Estimated by a model fitted to DFT

BaZnO2(10-10)/PdF4(110) junction
functional: surrogate r²SCAN+rVV10
separation work: 2.91 J/m2

Ru(10-11)/TaGe2(10-11) junction
functional: surrogate r²SCAN+rVV10
separation work: 4.43 J/m2

TiSb2(110)/Co2MnAl(110) junction
functional: surrogate r²SCAN+rVV10
separation work: 2.6 J/m2

Rh2O3(100)/hexagonal GaN(11-20) junction
functional: surrogate r²SCAN+rVV10
separation work: 3.22 J/m2

Im-3m V(100) on Im-3m W(100)
functional: surrogate r²SCAN+rVV10
separation work: 5.82 J/m2

Pt(100)/SrMoO4(001) junction
functional: surrogate r²SCAN+rVV10
remark: this method failed a lab check: work of separation
separation work: 0.9 J/m2

YMg(100)/1T'-MoTe2(001) junction
functional: surrogate r²SCAN+rVV10
separation work: 1.75 J/m2

P6/mmm La10Si8O3(10-10) on P42/mnm IrO2(100)
functional: surrogate r²SCAN+rVV10
separation work: 4.04 J/m2

Cu2SnTe3(101)/Th3N4(0001) junction
functional: surrogate r²SCAN+rVV10
remark: this method failed a lab check: work of separation
separation work: 0.88 J/m2

Fm-3m PtIn2(110) on I-4 BPO4(100)
functional: surrogate r²SCAN+rVV10
remark: this method failed a lab check: work of separation
separation work: 0.4 J/m2

TaSi2(0001)/LiI(110) junction
functional: surrogate r²SCAN+rVV10
remark: this method failed a lab check: work of separation
separation work: 0.75 J/m2

CoAl(111)/Pt2Ge3(100) junction
functional: surrogate r²SCAN+rVV10
separation work: 4.23 J/m2

Zn(0001) on an YF3(001) substrate
functional: surrogate r²SCAN+rVV10
remark: this method failed a lab check: a work of adhesion's change between two substrates
ideal work of separation (W_sep): 0.42 J/m2

MoP(10-11)/PtSe2(0001) junction
functional: surrogate r²SCAN+rVV10
separation work: 1.31 J/m2

YRh2(100)/LuRh2(100) junction
functional: surrogate r²SCAN+rVV10
separation work: 4.69 J/m2

I4/mmm TiAl3(001) on I41/amd Sn(101)
functional: surrogate r²SCAN+rVV10
separation work: 2.32 J/m2

Cmcm CaPtO3(001) on Fm-3m CaTe(100)
functional: surrogate r²SCAN+rVV10
separation work: 1.08 J/m2

P-4m2 CdZnTe2(100) [zincblende (110)] on F-43m InSb(110)
functional: surrogate r²SCAN+rVV10
separation work: 0.9 J/m2

Co(0001) on an YB-terminated YB2(11−21) substrate
functional: surrogate r²SCAN+rVV10
remark: this method has passed no lab check, and failed one on pairs that react
ideal work of separation (W_sep): 3.87 J/m2

Zn2PN3(100)/Sr2Sn(100) junction
functional: surrogate r²SCAN+rVV10
separation work: 1.44 J/m2

SrNbO3(010)/orthorhombic SrZrO3(101) junction
functional: surrogate r²SCAN+rVV10
remark: this method failed a lab check: work of separation
separation work: 2.9 J/m2

Fm-3m Yb(111) on P63/mcm Ti5Si3(0001)
functional: surrogate r²SCAN+rVV10
separation work: 2.2 J/m2

ScSb(100)/BaCu2O2(112) junction
functional: surrogate r²SCAN+rVV10
remark: this method failed a lab check: work of separation
separation work: 1.5 J/m2

Fm-3m Al(111) on C2/c YNbO4(22-1)
functional: surrogate r²SCAN+rVV10
remark: this method failed a lab check: work of separation
separation work: 0.98 J/m2

TiAl(001)/Zr3Al3C5(0001) junction
functional: surrogate r²SCAN+rVV10
separation work: 3.68 J/m2

ZrGe(001)/cubic La(100) junction
functional: surrogate r²SCAN+rVV10
separation work: 2.31 J/m2

HfRu(110)/CuScS2(11-20) junction
functional: surrogate r²SCAN+rVV10
remark: this method failed a lab check: work of separation
separation work: 2.15 J/m2

Fm-3m LaSe(100) on P213 FeSi(100)
functional: surrogate r²SCAN+rVV10
remark: this method failed a lab check: work of separation
separation work: 2.8 J/m2

Mo5Si3(110)/Ti(10-10) junction
functional: surrogate r²SCAN+rVV10
separation work: 5 J/m2

Pm-3m YbPd(110) on C2/c SrGa4O7(001)
functional: surrogate r²SCAN+rVV10
remark: this method failed a lab check: work of separation
separation work: 2.26 J/m2

YPt2(111)/Co2FeSi(111) junction
functional: surrogate r²SCAN+rVV10
separation work: 3.63 J/m2

Ta2N(11-2-1)/MoC(10-10) junction
functional: surrogate r²SCAN+rVV10
separation work: 5.52 J/m2